ML-DFT (r2SCAN) gives KSmP2S6 (P21) a maximum piezoelectric strain constant in shear of 8.8 pC/N.